crystal; method; remark; ΔVt [V]
a-SiO2/HoO_x/a-HfO2; ML-r²SCAN; "a learned potential made the glass; this method failed a lab check; the HfO2 is largely crystalline"; -0.34